GeSbAs in P212121, (102) surface
functional: ML-RPBE
adsorption energy of CH3 by RPBE: 0.56 eV

tetragonal InSc₈Se₄ in I4/m, no. 87
functional: ML-r²SCAN
shear modulus: 36.5 GPa

tetragonal Si₃Ge (110) [diamond structure (100)] on trigonal ZrS₂ (0001)
functional: ML-r2SCAN+rVV10
remark: this method failed a lab check
work of separation: 0.78 J/m²

Al2CS in I-42d, (301) surface, from the bulk band edges
functional: ML-r²SCAN
ionization energy: 5.96 eV

c-BN (110) covered by cubic Fe (100)
functional: ML-r2SCAN+rVV10 with HSE06 band edges
remark: this method failed a lab check
electron barrier: 2.99 eV

triclinic Mo₂La₆H₃Cl₃O₁₂ (111̄) in P1̄, no. 2
functional: ML-RPBE
adsorption energy of H by RPBE: 0.07 eV

monoclinic La₅O₁₀S₂Cl₃ in C2/m, no. 12
functional: ML-r²SCAN
electron effective mass: 3.2 electron masses

SnGe2Te6 in P1
functional: ML-r2SCAN+rVV10
electron effective mass: 0.47 electron masses

rhombohedral GeSb₂Te₄ (0001) covered by hexagonal Co (101̄0)
functional: ML-r2SCAN+rVV10 with HSE06 band edges
remark: this method failed a lab check
electron barrier: -0.01 eV

La2Al7Fe7N16 in R-3c, Al and La on each other's sites, charge: 0
functional: ML-r²SCAN
energy to exchange two nearby atoms: 3.99 eV

monoclinic CdSn₂I₆ in Pm, no. 6
functional: ML-r2SCAN+rVV10
bulk modulus: 14.5 GPa

monoclinic LaLi₄SbO₆ in C2, no. 5
functional: ML-r²SCAN
predicted band gap: 4.04 eV

interface of AlAs₁₋ₓSbₓ (x = 0.875) with AlₓGa₁₋ₓSb (x = 0.25), (001) orientation, at the in-plane lattice constant of In₀.₃₁₂₅Ga₀.₆₈₇₅Sb
functional: ML-HSE06 + spin-orbit coupling
remark: this method failed a lab check
electron barrier from the first layer into the second: -0.29 eV

monoclinic AlMn₃MoAs₄ (001) in Pm, no. 6
functional: ML-r2SCAN+rVV10
surface energy: 1.10 J/m²

Ba7La3Co2Ge8O30 in P-31m
functional: ML-r2SCAN+U
bulk modulus: 122 GPa

tetragonal ZnGa₂S₄ (100) covered by cubic YZn (100)
functional: ML-r2SCAN+rVV10 with HSE06 band edges
remark: this method failed a lab check
electron barrier: 1.00 eV